Neither calculated nor measured, every value below is a machine-learned model's estimate of what the named method would find. Some random noise has been added.

The surrogate HSE06 defect-defect binding energy for Br on the Si sublattice directly beside one In atom in place of a host Si atom in SiGe, ordered as zinc blende (the real alloy is random) (remark: all defects neutral) is 1.3 eV.
At the surrogate r2SCAN level, the relaxed work of separation (cost per unit area of detaching the film, with the impurity on the more favourable face) for V-ended VB2(0001) (aluminium diboride structure) coated with CoAl(110), with P at a coverage of 1/2 ML at the boundary (remark: not checked against measurements) is 2.63 J/m².
For a system consisting of rutile-type TiO2(101) coated with Re(0001), with N at 0.87 monolayer coverage at the boundary (remark: not checked against measurements), the surrogate r2SCAN impurity-modified work of separation is 0.4 J/m².
Density functional theory with surrogate r2SCAN+rVV10 puts the relaxed work of adhesion for the Rh(111)/β-NaFeO2-type LiGaO2(010) junction incorporating Cl impurities at 7.5e14 cm⁻² (remark: this method failed a lab check: a work of adhesion's change between two substrates) at 0.3 J/m².
The surrogate HSE06 prediction for the defect-pair binding energy of the Hf interstitial adjacent to Cu substituting for Ge in SiGe (F-43m) (remark: all defects neutral) is about 2.5 eV.
The segregation energy that surrogate r2SCAN assigns to one Mg atom in place of a host Si atom at the CoSi2 (fluorite type)/Si(111) interface (remark: an idealized interface) is -2.62 eV.
The surrogate r2SCAN+rVV10 relaxed interfacial work of separation for the In(101)/zircon-type ScPO4(100) interface with 12.3 atoms/nm² of Mn (remark: this method failed a lab check: a work of adhesion's change between two substrates) is about 0.2 J/m2.
When a single Pd interstitial at the junction of W (bcc) and Si(001) (remark: an idealized interface) is treated with surrogate r2SCAN, the segregation energy (energy change on moving the dopant from inside the semiconductor to its most stable interface site) is -1.7 eV.
Note that the surrogate r2SCAN+rVV10 work of separation (relaxed separated slabs minus the joined interface, per unit area, with the impurity on its preferred side) for Ca-ended orthorhombic perovskite-type CaSnO3(010) covered first with 1.1e15 atoms/cm² of H and then with Ag(111) (remark: this method failed a lab check: a work of adhesion's change between two substrates) is about 0.88 J/m².
The surrogate r2SCAN+rVV10 work of separation after relaxation for delafossite-type PtCoO2(01-12) coated with Co(0001), with 4.3e14 S atoms per square centimetre at the boundary (remark: this method has passed no lab check, and failed one on pairs that react) is about 1.1 J/m2.
We consider the CoAl(110)/γ-LiAlO2-type LiAlO2(100) interface after the addition of 12.5 atoms of H per square nanometre (remark: this method failed a lab check: a work of adhesion's change between two substrates), for which the surrogate r2SCAN+rVV10 relaxed separation work (lower of the values for leaving the impurity on the film or on the substrate) is 0.37 J/m2.
Next is the 1NN complex of a single Au atom replacing Ge with Cr on the Ge sublattice in SiGe, ordered as zinc blende (the real alloy is random), where surrogate HSE06 puts the defect-pair binding energy (all species neutral, positive for attraction) at about 0.48 eV.
